Values estimated by a neural network for real and hypothetical materials

Formula	Space group	System	Method	Remark	Result
BaNi2V2O8	R-3	(10-14) surface, from the bulk band edges	ML-hybrid DFT (HSE06)	-	IP 8.02 eV
BiCuPtS3	P212121	-	ML-DFT (r2SCAN)	-	modulus of elasticity in shear 27.6 GPa
Hf2PTh2 (11-20)	R-3m	-	ML-r²SCAN+rVV10	-	electron work function 3.33 eV
IrTe2/1L SnO	-	-	ML-r²SCAN+rVV10	-	energy per unit area to separate the interface into unrelaxed slabs 0.32 J m⁻²
Ac3Cr2LiO9 (1 0 -1)	C2	-	ML-r²SCAN+U	-	IP 4.81 eV
amorphous Zr20Ti10.2La3.7O66	-	-	ML-r²SCAN with HSE06's shift	a learned potential made the glass; this method failed a lab check	estimated E_Tauc 4.43 eV
Pt2Ga	Pnma	(100) surface	ML-DFT (r2SCAN)	-	specific surface energy 1.50 J m⁻²
BaAg2Se2	C2/c	Ag vacancy	ML-hybrid DFT (HSE06)	further charges may be stable	E(+1/0) - E_VBM 0.07 eV
P63/mmc Cd(10-11) on P3121 Te(10-10)	-	-	ML-r²SCAN+rVV10	this method failed a lab check	separation work 0.65 J m⁻²
CaO4SiSr	P2_1/m	-	ML-DFT (r2SCAN)	-	modulus of elasticity in shear 31.9 GPa
RhSc2Si2 (0 0 1)	C2/m	-	ML-DFT-LDA	-	electron work function 4.01 eV
Cu2O7P2	C2/m	antisite P on the O sublattice	ML-hybrid DFT (HSE06)	further charges may be stable	E(0/−1) - E_VBM 2.66 eV
SrF2(110) [Fm-3m] deposited on ScNiSb(110) [F-43m]	-	-	ML-r²SCAN+rVV10 with HSE06 band edges	-	valence band offset ΔEv (positive if lower in ScNiSb) -6.91 eV
Cl2NbO2Tl (1 0 2)	Amm2	-	ML-DFT (r2SCAN)	-	IP 7.28 eV
Al2O6SiSr	C2/c	-	ML-DFT (r2SCAN)	-	hole effective mass mh* 3.5 m0
CCo3Ga	Pm-3m	-	ML-DFT (r2SCAN)	-	modulus of elasticity in shear 108 GPa